Neural-network predictions for real and hypothetical materials (not first-principles results):

ML-r2SCAN+rVV10 and r2SCAN run on BaB2SiSe3S in P1 finished: strongest infrared line = 686 cm-1
ML-DFT-r2SCAN run on Ra₂TcMoCl₁₀ in P4̄m2, no. 115 finished: strongest infrared line = 280 cm-1
ML-DFT-r2SCAN run on LiRuF₅ in C2/c, no. 15 finished: strongest infrared line = 591 cm-1
ML-DFT-r2SCAN run on LiSr₂Cl₅ in C2/c, no. 15 finished: strongest infrared line = 228 cm-1